Estimated by a model fitted to DFT

Crystal; Method; Work of interfacial separation [J/m^2]
defect chalcopyrite ZnIn2Se4(100) deposited on rhombohedral ZnPdF6(01-12); ML-r2SCAN+rVV10; 0.5